Estimated by a model fitted to DFT

- P4/nmm TaMoN(001) on Immm Nb3B4(001): ML-predicted r²SCAN+rVV10 ideal work of separation (W_sep) 2.59 J/m^2
- film of Tl(0001) on Ta₂O₅(100): ML-predicted r²SCAN+rVV10 (remark: this method failed a lab check: a work of adhesion's change between two substrates) separation work 0.51 J/m^2
- BeSiN₂(010) covered by trigonal GeO₂(011̄1): ML-predicted r²SCAN+rVV10 ideal work of separation (W_sep) 1.56 J/m^2
- ZnO(101̄0) covered by SrAg₅(112̄1): ML-predicted r²SCAN+rVV10 (remark: this method failed a lab check: work of separation) ideal work of separation (W_sep) 1.48 J/m^2
- ErMg(100) covered by hexagonal Co(0001): ML-predicted r²SCAN+rVV10 ideal work of separation (W_sep) 3.26 J/m^2
- BaMg₂As₂(0001) covered by V(110): ML-predicted r²SCAN+rVV10 (remark: this method failed a lab check: work of separation) ideal work of separation (W_sep) 1.75 J/m^2
- Y(0001) on B-ended ScB2(0001) (aluminium diboride structure): ML-predicted r²SCAN+rVV10 (remark: this method has passed no lab check, and failed one on pairs that react) separation work 5.26 J/m^2
- P4/nmm ZrS(001) on Fm-3m ZrO2(111): ML-predicted r²SCAN+rVV10 (remark: this method failed a lab check: work of separation) ideal work of separation (W_sep) 0.71 J/m^2
- ZrPtGe(001) covered by In(101): ML-predicted r²SCAN+rVV10 ideal work of separation (W_sep) 2.23 J/m^2
- Pm-3m CoAl(111) on Pnma YF3(101): ML-predicted r²SCAN+rVV10 (remark: this method failed a lab check: work of separation) ideal work of separation (W_sep) 0.84 J/m^2
- film of Zr(0001) on tetragonal zirconia-type HfO₂(101): ML-predicted r²SCAN+rVV10 (remark: this method failed a lab check: a work of adhesion's change between two substrates) separation work 2.13 J/m^2
- Fm-3m Cs2SnCl6(110) on Cmc21 BaZnF4(010): ML-predicted r²SCAN+rVV10 ideal work of separation (W_sep) 0.19 J/m^2
- SrCN₂(011̄2) covered by NdRhO₃(100): ML-predicted r²SCAN+rVV10 ideal work of separation (W_sep) 1.56 J/m^2
- RuO₂(101) covered by FeSn(0001): ML-predicted r²SCAN+rVV10 ideal work of separation (W_sep) 3.35 J/m^2
- MoP₂(010) covered by TaN(112̄0) [P6̄2m]: ML-predicted r²SCAN+rVV10 ideal work of separation (W_sep) 1.25 J/m^2
- Co₂Si(100) covered by TaC(100): ML-predicted r²SCAN+rVV10 ideal work of separation (W_sep) 4.41 J/m^2
- film of Ni(111) on Cu₂O(111): ML-predicted r²SCAN+rVV10 (remark: this method failed a lab check: a work of adhesion's change between two substrates) separation work 2.39 J/m^2
- RbSmO₂(0001) covered by PrHg(111): ML-predicted r²SCAN+rVV10 (remark: this method failed a lab check: work of separation) ideal work of separation (W_sep) 0.36 J/m^2
- Cu₂O(110) covered by TiAl(110): ML-predicted r²SCAN+rVV10 (remark: this method failed a lab check: work of separation) ideal work of separation (W_sep) 3.11 J/m^2
- SrMg₂Bi₂(101̄1) covered by NiAs(101̄0): ML-predicted r²SCAN+rVV10 (remark: this method failed a lab check: work of separation) ideal work of separation (W_sep) 0.8 J/m^2
- film of Ce(111) on ZnO(112̄0): ML-predicted r²SCAN+rVV10 (remark: this method failed a lab check: a work of adhesion's change between two substrates) separation work 2.37 J/m^2
- Pm-3m SmRh(110) on Pm-3m LaSn3(100): ML-predicted r²SCAN+rVV10 ideal work of separation (W_sep) 2.16 J/m^2
- RuSi(110) covered by Zr₅Si₃(101̄0): ML-predicted r²SCAN+rVV10 (remark: this method failed a lab check: work of separation) ideal work of separation (W_sep) 4.17 J/m^2
- Pnma Sb2Se3(101) on Pm-3m Mg3NF3(100): ML-predicted r²SCAN+rVV10 ideal work of separation (W_sep) 0.37 J/m^2